Estimates, from a fitted model

# ML-estimated volume per atom [Å³]; ML-estimated Young's modulus [gigapascals]; ML-estimated Debye temperature [K]; ML-estimated melting temperature [K]
BaV$_2$Ta$_2$H$_8$O$_{14}$: 10.72 79 370 995
Sm$_4$Ti$_2$S$_3$O$_7$: 15.56 156 390 2073
AsO3: 12.95 105 420 882
RbH5C3S15: 19.33 15.1 200 437
Ni$_2$BiBP$_2$Se$_{10}$: 22.6 42.8 190 933
Cl$_5$Mn$_5$CuBrN$_2$ (space group P-1): 20.1 44.5 240 997
ScCo$_4$Cu$_3$O$_{12}$: 9.08 248 600 1452
Tm$_2$SnGe$_2$: 22.0 104 250 1439